{"compound": "bilayer GaSiTe", "method": "ML-r2SCAN+rVV10", "remark": "this method failed a lab check", "work of separation [J/m²]": 0.26}